Calculated results with some random noise added

wurtzite AlN, vacancy left by a missing Al atom immediately neighbouring the Hf_Al substitutional defect by approximate HSE06 (remark: v_Al can rearrange into a lower defect) -> binding energy of the pair in charge state +2 -0.33 eV
monoclinic HfO2 (space group P21/c), La_Hf-Nb_Hf pair by approximate HSE06 -> binding energy (positive if they attract) (La_Hf(-1) + Nb_Hf(+1) → La_Hf–Nb_Hf(0)) 0.35 eV